## Mn3Mg/a-HfSiO4 interface
ML-DFT (r2SCAN) results
remark: a learned potential made the glass; this method failed a lab check
Φm,eff: 3.75 eV